ML-r²SCAN+rVV10 predicts that Al-terminated Ta2AlC(0001) (211 MAX structure) covered by Sb(0001) (remark: this method failed a lab check) has an interfacial work of separation of 1.04 J/m2.